Surrogate-model predictions

- diamond cubic Si (Fd-3m), nearest-neighbour configuration of a single Si interstitial and the Si_i defect: ML-estimated HSE06 charge-conserving binding energy for Si_i(0) + Si_i(+1) → Si_i–Si_i(+1) 3.39 eV
- monoclinic HfO2, single Si atom replacing Hf and Sc occupying one Hf site side by side: ML-predicted HSE06 defect-pair binding energy for Sc_Hf(+1) + Si_Hf(+1) → Sc_Hf–Si_Hf(+2) 0.48 eV
- HfZrO4 (Pc), substitutional As on the Hf site and an extra K atom between lattice sites on neighbouring sites, an ordered alloy: surrogate HSE06 binding energy (positive if they attract) (Fermi level at the host's own trapped hole's level) 0.36 eV
- monoclinic ZrO2, nearest-neighbor pair of a N interstitial and In on the Zr site: surrogate HSE06 reaction energy gain for In_Zr(0) + N_i(+3) → In_Zr–N_i(+3) 0.88 eV
- CuAu-I ordered InGaAs2, silver replacing an indium atom paired with a Na_i interstitial, an ordered alloy: ML-predicted HSE06 binding energy of the -1 complex 0.77 eV
- monoclinic Ga2O3, nearest-neighbour configuration of Sr occupying one Ga site and Mo at a site normally held by Ga: ML-HSE06 association energy for Mo_Ga(0) + Sr_Ga(-1) → Mo_Ga–Sr_Ga(-1) 0.05 eV
- cubic GaAs, 1NN complex of a single Cl interstitial with C occupying one As site: ML-HSE06 binding energy (positive if they attract) (C_As(-1) + Cl_i(0) → C_As–Cl_i(-1)) 0.45 eV
- cubic Y<sub>2</sub>O<sub>3</sub> (Ia-3), interstitial vanadium atom neighboring a Ta substitutional on Y: ML-estimated HSE06 binding energy E<sub>b</sub> for neutral pair from neutral constituents (positive = bound) 1.12 eV
- rutile GeO2, N substituting for O next to the Ni interstitial: surrogate HSE06 binding energy (positive if they attract) (N_O(0) + Ni_i(+1) → N_O–Ni_i(+1)) 1.23 eV
- β-Si3N4, nearest-neighbour pair of the Si monovacancy and the Sr-on-Si substitution: ML-estimated HSE06 charge-conserving binding energy for Sr_Si(-1) + v_Si(-2) → Sr_Si–v_Si(-3) 1.5 eV
- 2H-MoS2 (P63/mmc), Hf_Mo-V_Mo complex: ML-HSE06 binding energy associated with Hf_Mo(-1) + v_Mo(0) → Hf_Mo–v_Mo(-1) 1.22 eV
- α-quartz SiO2, one P atom in place of a host O atom adjacent to one H atom in an interstitial position: ML-HSE06 binding energy (Fermi level at the valence band's top) -1.26 eV